Estimates, from a fitted model

OK so PrGa2BrO4 has an ML-estimated bandgap of 4.13 eV.
OK so Mg0.69Mn0.31O has an ML-estimated bandgap of 4.18 eV.
OK so SrCaMnMoO6 has an ML-estimated thermal conductivity λ of 2.0 W/m·K.
OK so TiGa0.8Si1.2 has an ML-estimated specific electrical resistance of 150 μΩ cm.
OK so SmGe2P2 (I4/mmm) has an ML-estimated lattice parameter a of 5.168 Å.
OK so BaTa0.99Nb0.01O2N has an ML-estimated relative permittivity of 104.
OK so LiGaSiS4 (Ama2) has an ML-estimated bandgap of 4.43 eV.
OK so Sm5Ir3 has an ML-estimated thermal conductivity λ of 1.6 W/m·K.
OK so V23C6 has an ML-estimated Young's modulus of 260 GPa.
OK so Cd0.9Zn0.1Se has an ML-estimated average volume per atom of 27 Å³.
OK so Rb2AgBiCl6 has an ML-estimated C_11 of 46 GPa.
OK so KTl2Cl7 has an ML-estimated ΔH_f of -1.13 eV/atom.
OK so Hf3Ir5 has an ML-estimated average volume per atom of 16.4 Å³.
OK so Cs2AgBiBr0.35I5.65 has an ML-estimated lowest direct gap of 2.18 eV.
OK so Ba2ZnSeO6 has an ML-estimated relative permittivity of 13.5.
OK so PbBi0.98Sb1.02Te4 has an ML-estimated work function of 4.29 eV.